{"compound": "amorphous N0.9Sm0.1O1.5 on GaN", "method": "ML-r²SCAN with hybrid band edges", "remark": "a learned potential made the glass; this method failed a lab check; 4f levels left out", "ΔEc (N0.9Sm0.1O1.5 minus GaN) [eV]": 2.53}
{"compound": "TiLi8S6", "space_group": "P63cm", "method": "ML-r2SCAN", "high-frequency dielectric constant ε∞ (r2SCAN)": 3.97}
{"compound": "GaLa5Te8", "space_group": "I-4", "method": "ML-r²SCAN and r²SCAN+rVV10", "ε∞": 11.5}
{"compound": "CaAg4Si3", "space_group": "P4/mmm", "system": "(102) surface", "method": "ML-r2SCAN", "vacuum work function [eV]": 4.11}
{"compound": "AgLaRa2F8", "space_group": "I4/mmm", "method": "ML-r2SCAN", "isotropic average of the lattice thermal conductivity tensor at 300 K without isotopic disorder (phonon Boltzmann equation, r2SCAN meta-GGA) [W/m-K]": 1.69}
{"compound": "bilayer MgCu3Cl2(OH)6", "method": "ML-r²SCAN+rVV10", "remark": "this method failed a lab check", "separation work [J/m²]": 0.740}
{"compound": "cubic Xe(100) on top of rhombohedral YOF(0001)", "method": "ML-r²SCAN+rVV10 with HSE06 band edges", "valence band lineup (Xe measured from YOF) [eV]": -0.68}
{"compound": "HfP2Se6", "space_group": "F-43m", "method": "ML-r²SCAN+rVV10", "formation energy [eV/atom]": -0.53}
{"compound": "MgNp2Ge2(311) slab", "space_group": "P4/mbm", "method": "ML-r2SCAN", "E_surf [J/m²]": 1.17}
{"compound": "LaBiSb2", "space_group": "I-42d", "method": "ML-HSE06+D3", "estimated electronic band gap [eV]": 0.00}
{"compound": "CdZn2S3", "space_group": "Cmc21", "system": "(310) surface", "method": "ML-r²SCAN+rVV10", "E_surf [J/m²]": 0.60}
{"compound": "LiPd2F5", "space_group": "C2/m", "method": "ML-r2SCAN", "CBM effective mass [m_e]": 4.6}
{"compound": "CdK2SeS", "space_group": "P21/m", "method": "ML-r²SCAN+rVV10", "formation energy [eV/atom]": -1.17}
{"compound": "Ga8Fe2Ir9Pd", "space_group": "P63/mmc", "system": "(0001) surface", "method": "an ML model of the study of adsorption in HSE06+D4 (starting from r²SCAN's structures)", "energy change on hydrogen adsorption using the HSE06 hybrid functional with Grimme's D4 dispersion [eV]": -0.82}
{"compound": "Ba0.81La0.1Al0.09 glass", "method": "ML-r2SCAN", "remark": "a learned potential made the glass", "mass density [g/cm^3]": 4.50}
{"compound": "PuAuTlSe3(100) slab", "space_group": "Cmcm", "method": "ML-r²SCAN+rVV10", "ionization potential [eV]": 4.87}
{"compound": "SiC", "space_group": "P3m1", "system": "Ni_{Si}, under the most favorable growth conditions for the defect", "method": "ML-r²SCAN with HSE06 band edges", "remark": "further charges may be stable", "formation energy for EF in the middle of the band gap [eV]": 4.25}
{"compound": "crystalline AlV on amorphous ZrO2", "method": "ML-r2SCAN", "remark": "a learned potential made the glass; this method failed a lab check", "eWF [eV]": 3.74}
{"compound": "WMn9Co10", "space_group": "Pmmm", "method": "ML-r2SCAN", "formation energy [eV/atom]": -0.08}
{"compound": "ScCo2B2", "space_group": "Fddd", "system": "(010) surface", "method": "ML-r2SCAN", "vacuum work function [eV]": 4.34}
{"compound": "P-6m2 NbN(10-12) on P-3m1 CaZn2P2(0001)", "method": "ML-r²SCAN+rVV10 with HSE06 band edges", "remark": "this method failed a lab check", "φBn [eV]": 0.60}
{"compound": "Ga2Pt2Ge", "space_group": "P-3m1", "method": "ML-r2SCAN", "estimated electronic band gap [eV]": 0.00}
{"compound": "amorphous SiO2/HfO2 stack with an oxide layer whose cations are 50% beryllium and 50% titanium", "method": "ML-r2SCAN", "remark": "a learned potential made the glass; this method failed a lab check; the HfO2 is largely crystalline", "threshold voltage shift ΔVth [V]": 0.030}
{"compound": "Tc2MnO6", "space_group": "P-31m", "method": "ML-r2SCAN", "G-modulus [GPa]": 67}
{"compound": "Pb(100) contact to monolayer ZrS3", "method": "ML-r²SCAN+rVV10 with HSE06 band edges", "remark": "this method failed a lab check", "φBn [eV]": 0.08}
{"compound": "Zn0.65Sn0.18Ti0.17O1.35 glass", "method": "ML-r2SCAN", "remark": "a learned potential made the glass", "zero-frequency dielectric constant": 16.2}
{"compound": "Si0.66La0.24Zr0.1O1.88 glass", "method": "ML-r²SCAN+rVV10", "remark": "a learned potential made the glass", "mass density [g/cm^3]": 3.71}
{"compound": "SnMgAsP", "space_group": "I212121", "method": "ML-HSE06", "estimated electronic band gap [eV]": 1.73}
{"compound": "Ta6CN", "space_group": "P-31c", "method": "ML-r2SCAN", "estimated electronic band gap [eV]": 0.00}
{"compound": "La4Sc4NiP8Pd3", "space_group": "I4/mmm", "method": "ML-r2SCAN", "plasma frequency [eV]": 2.19}
{"compound": "face-centered cubic Pt(110)/2H delafossite AgAlO2(11-20) contact", "method": "ML-r²SCAN+rVV10 with HSE06 band edges", "remark": "this method failed a lab check", "φBn [eV]": 1.31}
{"compound": "OsSe3S8", "space_group": "P-6m2", "system": "Se_Os + Os_Se antisite pair, charge: 0", "method": "ML-r²SCAN+rVV10", "defect formation energy E_form of a closely spaced antisite pair [eV]": 1.79}